A fitted model's guesses for possibly hypothetical materials (not simulated directly):

Within ML-r2SCAN+rVV10, RuP3 (C2/c) is found to have a mean electron mass of 0.75 m_e.
Mg2GeBr6 (P-31m) was studied in ML-r2SCAN+rVV10, where its mean electron mass equals 0.90 m_e.
Within ML-r2SCAN, Ca5 Ge1 N16 Nb6 Si1 (P-1) is found to have a mean electron mass of 1.25 m_e.
Within ML-r2SCAN+U, Cr2 Ga1 Mo2 Na1 Nb2 O16 (P-1) is found to have a mean electron mass of 5.5 m_e.
Within ML-r2SCAN+rVV10, Ba2YGaS5 (P-1) is found to have a mean electron mass of 0.56 m_e.
Within ML-r2SCAN+U, RbKVO3 (P-1) is found to have a mean electron mass of 4.7 m_e.
Within ML-r2SCAN+U+rVV10, Cl6 Tl2 U1 (Pm) is found to have a mean electron mass of 17.2 m_e.
Within ML-r2SCAN+rVV10, without spin-orbit coupling, over all directions, bismuth tantalate (P2/c) is found to have a mean electron mass of 1.01 m_e.